monoclinic ZrSnSi2O7 [No. 5], vanadium-on-Zr substitution, defect formation energy minimized over growth conditions; ML-r2SCAN with HSE06 band edges (remark: further charges may be stable); formation energy (charge +1, Fermi level at VBM): 0.06 eV
CaSr2LaPt [P4/mmm]; ML-r²SCAN; interband ε_2 at 2 eV: 9.3
RbAgPuSe3 [Cmcm]; ML-r2SCAN+rVV10; VB1–VB2 splitting in the spin channel of the VBM: 0.076 eV
trigonal SrNbV2O8 [No. 164]; ML-r2SCAN+U; absolute DOS spin polarization at E_F: 92.8 %
cubic RhGa2 [No. 225]; ML-r²SCAN; centroid of the phonon DOS: 144 cm-1
tetragonal Cu2LaAlS4 [No. 82], Si-on-La substitution, defect formation energy minimized over growth conditions; ML-r2SCAN with HSE06 band edges (remark: further charges may be stable); formation energy (charge 0, Fermi level at VBM): 2.43 eV
triclinic C5H11Cl2NO2PtS [No. 1]; ML-r2SCAN+rVV10; crystal binding energy relative to isolated atoms: 4.12 eV/atom
R-3m NaScO2(0001) on Pnnm FeSe2(010); ML-r2SCAN+rVV10; minimum interfacial distance: 2.98 angstrom